Hg₂SnGeP₄ in I4̄, tetragonal, interchange of one Ge atom and one Sn atom, charge: 0; ML-DFT (r2SCAN); close anti-site pair energy: 0.07 eV
Cs₆Tl₄Ga₄Sb₄O₁₉ in Cm, monoclinic; ML-DFT (r2SCAN); hole effective mass mh*: 5.7 m_e
SnS₂ (0001) (P3̄m1) on a Gd₂Ti₂O₇ (110) (Fd3̄m) substrate, fit 2; ML-r²SCAN+rVV10 (remark: this method failed a lab check); work of separation per unit area: 0.31 J/m2
ScPd₇Ge₂ (001) surface in I4/mmm, tetragonal; ML-DFT (r2SCAN); work function: 4.73 eV
ZrMoGa in P321; ML-r²SCAN, from the Fermi surface; ⟨ωp⟩: 2.32 eV
Ba₃Pt₄Pd₄ (011) surface in Immm, orthorhombic; ML-DFT (r2SCAN); E_surf: 1.00 J/m2
MgZnO₂ (001) surface in P4̄m2, tetragonal, from the bulk band edges; ML-hybrid DFT (HSE06); VBM depth below vacuum: 6.53 eV
RbMnRhCl6 in P312; ML-r²SCAN+U+rVV10; average electron effective mass: 8.5 m_e